AlGa2Zr in Cmcm, orthorhombic; ML-r2SCAN meta-GGA; bulk elastic modulus 108 GPa
Y2Cu3Zn8Ga6 in R-3m; ML-GGA-PBEsol; formation enthalpy -0.29 eV atom⁻¹
glassy germanium-antimony-selenium (5 at.% Ge, 15 at.% Sb and 80 at.% Se); an ML model of a learned potential; density 4.57 g/cc
glassy silicon-tellurium-sulfur (15 at.% Si, 59 at.% Te and 26 at.% S); ML-r²SCAN+D3 (remark: a learned potential made the glass); ΔEf -0.15 eV atom⁻¹